Predictions of a model fitted to DFT for real and hypothetical materials.

Compound, Space group, Case, Method, Surface energy [J/m2]
Sr₄Zr₃TiTe₁₂, P2₁, (101) face, ML-DFT-r2SCAN, 0.3